# Properties predicted by machine learning for possibly hypothetical materials

LuMnO$_{4}$ [P2/c] / ML-r2SCAN+U and HSE06 / refractive index: 2.52
Cu$_{2}$InYS$_{4}$ [P$\bar{4}$2m] / ML-DFT (r2SCAN) / refractive index: 2.65
Cs$_{2}$LiSi$_{4}$P$_{5}$O$_{2}$ [P2/c] / ML-r2SCAN, of the electrons alone, at long wavelengths / refractive index: 2.25
ScHfPO$_{6}$ [P4$_{2}$nm] / ML-DFT (r2SCAN) / refractive index: 2.01
LiTaF6 [R-3] / ML-DFT (r2SCAN) / refractive index: 1.455
K$_{2}$TeF$_{8}$ [I222] / ML-r2SCAN and HSE06 / refractive index: 1.377
Li4OI2 [I4/mmm] / ML-DFT (r2SCAN) / refractive index: 1.94
HfVO$_{4}$F [C2/m] / ML-DFT (r2SCAN) / refractive index: 1.99
SrCe$_{2}$In$_{3}$WO$_{11}$ [P2/m] / ML-r2SCAN+U and HSE06 / refractive index: 2.23
GePbSi2O6 [P21] / ML-r2SCAN, of the electrons alone, at long wavelengths / refractive index: 1.86
TlH$_{2}$AsO$_{3}$ [Pna2$_{1}$] / ML-hybrid DFT (HSE06) / refractive index: 1.78
CaLi$_{2}$F$_{6}$ [P$\bar{1}$] / ML-r2SCAN+rVV10 and HSE06 / refractive index: 1.561
Ca$_{2}$(Te$_{2}$O$_{5}$)(TeO$_{3}$) [P$\bar{1}$] / ML-hybrid DFT (HSE06) / refractive index: 1.86
SrMg3GeN4 [I41/a] / ML-r2SCANh, of the electrons alone, at long wavelengths / refractive index: 2.19
BaPbSi2O6 [Cmcm] / ML-r2SCAN, of the electrons alone, at long wavelengths / refractive index: 1.77
MgInSb$_{6}$S$_{9}$O$_{38}$ [P$\bar{1}$] / ML-r2SCANh, of the electrons alone, at long wavelengths / refractive index: 1.74